{"compound": "Ge₂NbO₆", "space_group": "#2", "method": "ML-HSE06+D3", "predicted E_gap [eV]": 2.31}
{"compound": "Sr₂ZrO₄", "space_group": "#55", "method": "ML-HSE", "predicted E_gap [eV]": 5.13}
{"compound": "MgCd₂S₃", "space_group": "#9", "method": "ML-HSE", "predicted E_gap [eV]": 2.85}
{"compound": "Ba₃Ti₂O₇", "space_group": "#148", "system": "Ba hopping between interstitial positions, ion charge: 2, path: the easiest", "method": "ML-r2SCAN on a learned potential's paths", "barrier height for migration [eV]": 0.50}